Estimated by a model fitted to DFT

* ScTaO4 (110)/Tm2O3 (110): ML-r2SCAN+rVV10 work of separation 2.4 J/m²
* Pnnm CrB4(101) on Fm-3m NaCl(100): ML-r2SCAN+rVV10 (remark: this method failed a lab check: work of separation) work of separation 0.5 J/m²
* CrB (010)/Ag3Sn (001): ML-r2SCAN+rVV10 work of separation 2.9 J/m²
* Pnma ZrGe(110) on I41/amd HfSiO4(101): ML-r2SCAN+rVV10 (remark: this method failed a lab check: work of separation) work of separation 1.4 J/m²
* P21/m TiS3(001) on R-3m CdCl2(0001): ML-r2SCAN+rVV10 work of separation 0.3 J/m²
* TbZn (110)/ScRh3 (111): ML-r2SCAN+rVV10 work of separation 3.4 J/m²
* NbAu2 (10-11)/Cu (111): ML-r2SCAN+rVV10 work of separation 3.2 J/m²
* WSi2 (001)/V2AlC (0001): ML-r2SCAN+rVV10 work of separation 4.9 J/m²
* Al (110)/OsAl2 (110): ML-r2SCAN+rVV10 (remark: this method failed a lab check: work of separation) work of separation 2.9 J/m²
* NiAl (110)/tetragonal MoO2 (101): ML-r2SCAN+rVV10 work of separation 2 J/m²
* Ni3P (101)/Ta2Ni (110): ML-r2SCAN+rVV10 work of separation 4.9 J/m²
* SrHg (100)/Ta2C (01-11): ML-r2SCAN+rVV10 work of separation 1.9 J/m²
* ZrS2 (0001)/Bi2Te2Se (0001): ML-r2SCAN+rVV10 work of separation 0.2 J/m²
* Pm-3m YbHg(100) on F-43m BeTe(100): ML-r2SCAN+rVV10 (remark: this method failed a lab check: work of separation) work of separation 1.8 J/m²
* P4/mmm FePt(101) on P-31m SrSb2O6(11-20): ML-r2SCAN+rVV10 (remark: this method failed a lab check: work of separation) work of separation 2 J/m²
* Y(0001) on Mo2N(100) (anti-anatase structure): ML-r2SCAN+rVV10 (remark: this method has passed no lab check, and failed one on pairs that react) work of separation 2.9 J/m²
* WN (0001)/CuGaO2 (01-12): ML-r2SCAN+rVV10 (remark: this method failed a lab check: work of separation) work of separation 2.5 J/m²
* V (110)/TiAl-terminated antiperovskite-type Ti3AlC (001): ML-r2SCAN+rVV10 (remark: this method has passed no lab check, and failed one on pairs that react) work of separation 3.9 J/m²
* C2/c LiTa3O8(110) on Pnma Ca2Ge(011): ML-r2SCAN+rVV10 work of separation 1.2 J/m²
* Os(0001) on TiO2(110) (brookite structure): ML-r2SCAN+rVV10 (remark: this method failed a lab check: a work of adhesion's change between two substrates) work of separation 1.3 J/m²
* BaAgSb (10-10)/YCuS2 (100): ML-r2SCAN+rVV10 work of separation 0.5 J/m²
* Rh2P (111)/MgCu2 (100): ML-r2SCAN+rVV10 work of separation 2.7 J/m²
* rhombohedral Al2O3 (0001)/MnTe (10-12): ML-r2SCAN+rVV10 work of separation 0.9 J/m²
* RbAu (110)/cubic CuI (100): ML-r2SCAN+rVV10 work of separation 0.7 J/m²